Surrogate-model predictions

KBr (001) (rock salt structure)–Pb (001) interface by ML-estimated r2SCAN+rVV10 (remark: this method failed a lab check: a work of adhesion's change between two substrates) -> work of interfacial separation per unit area 0.27 J/m^2